Output of a DFT surrogate for possibly hypothetical materials:

Q: What does ML-DFT (r2SCAN) give for Ba₂LaZn₂TaO₈ (space group #194)?
A: The estimated VBM–CBM gap is 3.37 eV.

Q: What does ML-DFT (r2SCAN) give for La₃Zr₄Al₂Cu₂Ni (space group #62)?
A: The estimated VBM–CBM gap is 0.00 eV.

Q: What does ML-DFT (r2SCAN) give for RaSi4O9 (space group P321)?
A: The estimated VBM–CBM gap is 5.28 eV.

Q: What does ML-DFT (PBEsol) give for Ba₃Al₂Zn₂ (space group #71)?
A: The estimated VBM–CBM gap is 0.00 eV.

Q: What does ML-DFT (r2SCAN) give for Mn₂Al₃Si (space group #167)?
A: The estimated VBM–CBM gap is 0.00 eV.

Task: estimate the ML-r²SCAN+U result for AgLi2IO6 (space group R3).
Answer: estimated VBM–CBM gap 1.05 eV

Q: What does ML-DFT (r2SCAN) give for Cs₂LiPSe₄ (space group #70)?
A: The estimated VBM–CBM gap is 2.07 eV.

Task: estimate the ML-DFT (r2SCAN) result for Nb₃Y (space group #71).
Answer: estimated VBM–CBM gap 0.00 eV

Q: What does ML-r²SCANh give for BiAg8In7Se8S8 (space group C2)?
A: The estimated VBM–CBM gap is 1.25 eV.

Task: estimate the ML-DFT (r2SCAN) result for ZrNb₃Ru₄ (space group #65).
Answer: estimated VBM–CBM gap 0.00 eV

Q: What does ML-DFT (r2SCAN) give for AlZr₃N₅ (space group #186)?
A: The estimated VBM–CBM gap is 0.89 eV.

Task: estimate the ML-DFT (r2SCAN) result for Mg₂B₃C₃ (space group #193).
Answer: estimated VBM–CBM gap 0.00 eV

Q: What does ML-DFT (r2SCAN) give for V₂Ir₂Ge₉ (space group #44)?
A: The estimated VBM–CBM gap is 0.00 eV.

Q: What does ML-DFT (r2SCAN) give for Tl₂Zn₂Fe₆SbPb (space group #164)?
A: The estimated VBM–CBM gap is 0.00 eV.

Q: What does ML-r²SCAN+rVV10 give for Ca₅MgSe₆ (space group #140)?
A: The estimated VBM–CBM gap is 2.55 eV.

Task: estimate the ML-DFT (r2SCAN) result for Fe4RuNi5 (space group P4/mmm).
Answer: estimated VBM–CBM gap 0.00 eV

Task: estimate the ML-DFT (r2SCAN) result for NaBiCr₂O₈ (space group #119).
Answer: estimated VBM–CBM gap 2.31 eV

Task: estimate the ML-r²SCAN+rVV10 result for RbNaRuOsO6 (space group P63mc).
Answer: estimated VBM–CBM gap 0.04 eV

Task: estimate the ML-DFT (r2SCAN) result for CaLa₁₄Te₈Au₇ (space group #123).
Answer: estimated VBM–CBM gap 0.00 eV

Q: What does ML-DFT (r2SCAN) give for Si12Sn4TeAs12S3 (space group P-62m)?
A: The estimated VBM–CBM gap is 0.70 eV.

Q: What does ML-DFT (r2SCAN) give for CaCu6Ge2 (space group P4/mmm)?
A: The estimated VBM–CBM gap is 0.00 eV.

Task: estimate the ML-DFT (PBEsol) result for ZrTiGe₂ (space group #31).
Answer: estimated VBM–CBM gap 0.00 eV

Task: estimate the ML-r²SCAN+rVV10 result for K4Ba8Zn10Ga29Pt29 (space group R3m).
Answer: estimated VBM–CBM gap 0.00 eV

Task: estimate the ML-DFT (r2SCAN) result for Ag₁₅Se₈ (space group #31).
Answer: estimated VBM–CBM gap 0.00 eV

Task: estimate the ML-DFT (r2SCAN) result for Zr₃Ni₃C (space group #227).
Answer: estimated VBM–CBM gap 0.00 eV

Task: estimate the ML-DFT (r2SCAN) result for NdZrTiMnB₈ (space group #38) (remark: 4f levels left out).
Answer: estimated VBM–CBM gap 0.00 eV

Task: estimate the ML-DFT (r2SCAN) result for Mn₃Fe₅Ir₄Si₄ (space group #25).
Answer: estimated VBM–CBM gap 0.00 eV

Q: What does ML-DFT (r2SCAN) give for Cs₂Li₃AlO₄ (space group #72)?
A: The estimated VBM–CBM gap is 4.75 eV.

Q: What does ML-r²SCAN+U give for PbIrTaO₅ (space group #15)?
A: The estimated VBM–CBM gap is 0.68 eV.

Q: What does ML-DFT (r2SCAN) give for Mg₂Zr₁₅InRu₆Rh₁₂ (space group #12)?
A: The estimated VBM–CBM gap is 0.00 eV.

Q: What does ML-r²SCAN+rVV10 give for La₂YSb₂ (space group #127)?
A: The estimated VBM–CBM gap is 0.00 eV.

Q: What does ML-r²SCAN+rVV10 give for Sr₃PbSe₂S₂ (space group #6)?
A: The estimated VBM–CBM gap is 1.94 eV.